Calculated results with some random noise added

baddeleyite-type HfO2, Ta on Hf's site next to Y on Hf's site
functional: approximate HSE06
thermodynamic -1/-2 level above the valence band: 5.55 eV